Within ML-r2SCAN+D3, a-GeTeSe (atomic ratio Ge:Te:Se = 17:26:57) (remark: a learned potential made the glass) is found to have an estimated electronic band gap ignoring tail states of 1.38 eV.
Within ML-DFT-r2SCAN, thallium in hexagonal close-packed cobalt at 900 K is found to have a GB segregation free energy of -0.81 eV.
Within ML-DFT-r2SCAN, TiMo2Te6 (space group C2/m) (remark: without LO-TO splitting) is found to have a maximum zone-center phonon frequency (no LO-TO splitting) of 285 cm⁻¹.
monoclinic SnTlClF2 (space group P2_1/m, #11) was studied in ML-r2SCAN+rVV10, where its electron band mass equals 0.69 m0.
Within ML-DFT-HSE06, F on O's site in Sr2CoTaO6 (space group Fm-3m) (remark: further charges may be stable) is found to have an E(+1/0) - E_VBM of 2.52 eV.
Within ML-DFT-r2SCAN, MnGe7Pt49Au6 (space group Fm-3m) is found to have a ħω_p of 3.55 eV.
amorphous Si63Ta30Ti7 oxide was studied in ML-r2SCAN+rVV10 (remark: a learned potential made the glass), where its density ρ equals 3.94 g cm⁻³.
The (210) surface of HfRuSi (space group Pnma) was studied in ML-DFT-r2SCAN, where its vacuum work function equals 4.38 eV.
a-SiTe (atomic ratio Si:Te = 27:73) was studied in ML-r2SCAN+D3 (remark: a learned potential made the glass), where its estimated electronic band gap ignoring tail states equals 1.29 eV.
Sc diffusion via vacancies in monoclinic Sc2Si2O7 (space group C2/m, #12) (ion charge: 3, path: the easiest) was studied in ML-r2SCAN on a learned potential's paths, where its activation energy for migration equals 1.76 eV.
Within ML-r2SCAN+rVV10 with HSE06 band edges, molybdenum(110) on a zinc fluoride (110) substrate is found to have an Ec − EF at the interface of 1.56 eV.
Within ML-r2SCAN with hybrid band edges, a-Sc0.7Al0.3O1.5 on top of 4H-SiC (remark: a learned potential made the glass; this method failed a lab check) is found to have a ΔEc (barrier for electrons) of 0.89 eV.
Within ML-r2SCAN+rVV10, a (001)-oriented surface of orthorhombic Sr14Ge11N6 (space group Pmmn, #59) is found to have a vacuum work function of 2.65 eV.
Sr18Co3WN17 (space group P63/mcm) was studied in ML-r2SCAN and HSE06, where its high-frequency relative permittivity equals 5.31.
The (011) surface of Si4Ge3P3S4 (space group P1) was studied in ML-r2SCAN+rVV10, where its γ_surf equals 0.55 J/m².
Within ML-r2SCAN+D3, a-SiAsTeSe (atomic ratio Si:As:Te:Se = 22:11:50:17) (remark: a learned potential made the glass) is found to have an estimated electronic band gap ignoring tail states of 1.36 eV.